Estimated by a model fitted to DFT

estimated HSE06 gives the Re_Sc substitutional defect with one Ga atom in place of a host Sc atom as its nearest neighbour in bixbyite Sc2O3 (remark: shallow levels aren't counted) a transition level above valence band (0/-1) of 4.98 eV.
ML-predicted HSE06 predicts that Ni on Ge's site next to S on O's site in quartz-type GeO2 (remark: shallow levels aren't counted) has an energy of the +1/0 transition above the valence band top of 2.1 eV.
ML-predicted HSE06 predicts that a Cr atom at an interstitial site beside substitutional N on the O sublattice in Hf0.5Zr0.5O2 in hafnia's polar orthorhombic form, with Hf and Zr in alternate (001) planes (remark: shallow levels aren't counted) has a ε(+5/+3) − E_V of 1.22 eV.
surrogate HSE06 predicts that one Re atom in place of a host Cd atom in the first coordination shell of the Cu_i defect in zinc-blende CdTe (remark: shallow levels aren't counted) has a +1/0 thermodynamic level (from VBM) of 1.44 eV.
ML-predicted HSE06 predicts that the nearest-neighbour pair of interstitial F and the Zr-on-Si substitution in 4H-SiC in P63mc (remark: shallow levels aren't counted) has a +1/-1 ionization level above the VBM of 1.11 eV.
ML-estimated HSE06 predicts that one Si atom in an interstitial position immediately neighbouring the O_Si substitutional defect in α-quartz SiO2 (remark: shallow levels aren't counted) has a +1/0 charge-state transition energy above the VBM of 3.88 eV.
surrogate HSE06 predicts that a Li atom at an interstitial site beside a F atom occupying a N site in c-BN (remark: shallow levels aren't counted) has a ε(+3/+2) referenced to the valence band edge of 2.24 eV.
estimated HSE06 gives aluminum replacing a hafnium atom next to a hafnium vacancy in monoclinic HfO2 (remark: shallow levels aren't counted) a ε(-3/-5) − E_V of 2.46 eV.
ML-HSE06 gives a single C atom replacing Al next to the Ba_Al substitutional defect in alpha-Al2O3 in R-3c (remark: shallow levels aren't counted) a position of the -4/-6 level above the VBM of 7.31 eV.
surrogate HSE06 gives the Na_Be substitutional defect as a nearest neighbour of Re occupying one Be site in wurtzite BeO (remark: shallow levels aren't counted) a (-1/-2) level measured from the valence band maximum of 7.86 eV.
ML-HSE06 predicts that a complex of B occupying one Zn site and Sr substituting for In at nearest-neighbour separation in crystalline InGaZnO4, with Ga and Zn ordered in rows (remark: shallow levels aren't counted) has a +1/0 thermodynamic level (from VBM) of 0.4 eV.
ML-estimated HSE06 gives a complex of calcium in place of one zirconium atom and a cobalt interstitial in monoclinic ZrO2 (remark: shallow levels aren't counted) a +2/+1 charge-state transition energy above the VBM of 0.36 eV.
surrogate HSE06 predicts that Nb on Si's site next to S on N's site in orthorhombic Si2N2O (remark: shallow levels aren't counted) has a ε(0/-2) referenced to the valence band edge of 5.72 eV.
estimated HSE06 predicts that one Fe atom in an interstitial position next to the Si_C substitutional defect in diamond (remark: shallow levels aren't counted) has a position of the +2/+1 level above the VBM of 0.88 eV.
ML-predicted HSE06 predicts that a complex of interstitial Mn and an extra, interstitial O atom in germanium (remark: shallow levels aren't counted) has a position of the +2/+1 level above the VBM of 0.12 eV.
estimated HSE06 gives the Se_O-Si_i complex in zircon, ZrSiO4 (remark: shallow levels aren't counted) a +2/0 level relative to the VBM of 4.8 eV.
surrogate HSE06 predicts that C substituting for Zn next to Li on the Zn site in zinc-blende ZnSe in F-43m (remark: shallow levels aren't counted) has an energy of the +1/-1 transition above the valence band top of 1.66 eV.
ML-estimated HSE06 gives substitutional copper on the gallium sublattice paired with interstitial chlorine in zinc-blende GaP (remark: shallow levels aren't counted) a transition level above valence band (+1/0) of 0.03 eV.
estimated HSE06 gives C on As's site next to Cl on As's site in zinc-blende GaAs in F-43m (remark: shallow levels aren't counted) a location of ε(0/-1) above the valence band edge of 1.21 eV.
ML-predicted HSE06 predicts that the nearest-neighbour configuration of a single F interstitial and the Ga_i defect in wurtzite GaN in P63mc (remark: shallow levels aren't counted) has a location of ε(+2/0) above the valence band edge of 2.57 eV.
ML-predicted HSE06 predicts that Fe on Al's site next to Fe on Al's site in wurtzite AlN in P63mc (remark: shallow levels aren't counted) has a +1/0 level relative to the VBM of 0.33 eV.